Mg2CdTe3 (space group #9), (101) surface, from the bulk band edges
functional: ML-r2SCAN+rVV10
EA: 3.57 eV

Rb2NiSe3 (space group #2), (001) surface, from the bulk band edges
functional: ML-DFT-r2SCAN
EA: 3.00 eV

Ba4Cr2USe9 (space group #150), (11-20) surface, from the bulk band edges
functional: ML-r2SCAN+rVV10
EA: 3.28 eV

Na3MoO4Cl (space group #129), (111) surface, from the bulk band edges
functional: ML-DFT-HSE06
EA: 1.52 eV